# Neural-network predictions for real and hypothetical materials

| Crystal | Space group | Theory | Result |
|---|---|---|---|
| Ni4Sn4Ge2Pd3 | P4/nmm | ML-r²SCAN | ε″ (interband, 0.5 eV) 67 |
| AgGe2AsSe6 | C2/c | ML-r2SCAN + SOC | α (VB spin splitting) 0.000 eV Å |
| Pt15Pd2Cu15S32 | P2/m | ML-r²SCAN | E 97 GPa |
| CeRbKTe3O12 | R-3m | ML-r²SCAN | c-axis electron effective mass 4 m₀ |